Values estimated by a neural network for materials that may not exist (not calculations)

ML-r2SCAN meta-GGA gives Al12Sc6ZrMg9 in P3m1 an interband contribution to ε_2 at 1.25 eV of 37.5. ML-r2SCAN meta-GGA predicts that Au3HgGa3AlSc in C2/m has an interband contribution to ε_2 at 1.25 eV of 33.9. ML-r2SCAN meta-GGA gives Os32Mg21Hf7Lu4 in Pm-3m an interband contribution to ε_2 at 1.25 eV of 13.2. ML-r2SCAN meta-GGA predicts that Fe5GaAl4 in P4/mmm has an interband contribution to ε_2 at 1.25 eV of 27.2.